Rough figures, taken from calculations and perturbed at random.

For a Co contact to InP(100) (remark: this method failed a lab check: a barrier's change between two contacts on one III–V crystal; this method failed a lab check: a barrier's change between two nitrides or other such compounds on Si or Ge), we find the approximate r2SCAN with HSE06 band edges Ec − EF at the interface to be about 0.2 eV.
With approximate r2SCAN+rVV10 with HSE06 band edges, the Ec − EF at the interface for a NiAl(110) [Pm-3m]/Bi₂O₂Te(103) [I4/mmm] Schottky contact (remark: this method failed a lab check: a barrier's change between two metals on one substrate) is about 0.10 eV.
In the approximate r2SCAN+rVV10 with HSE06 band edges description of the 1L WSSe (S side down)/graphite interface (remark: this method failed a lab check: a barrier's change between two contacts, against spectra), the Ec − EF at the interface is about 0.42 eV.
The approximate r2SCAN+rVV10 with HSE06 band edges result for the Ec − EF at the interface of a Sn(110) [I4₁/amd]/MoTe₂(0001) [P6₃/mmc] Schottky contact (remark: this method failed a lab check: a barrier's change between two metals on one substrate) is about 0.39 eV.
Result for a WIr₃ contact to Ga₂AsSb(001) (remark: this method failed its lab check), approximate r2SCAN with HSE06 band edges level, Ec − EF at the interface: 0.5 eV.
Q: What is the approximate r2SCAN+rVV10 with HSE06 band edges Ec − EF at the interface for Pm-3m LaZn(100) on Fm-3m GeTe(100) (remark: this method failed a lab check: a barrier's change between two metals on one substrate)? A: about 0.36 eV.
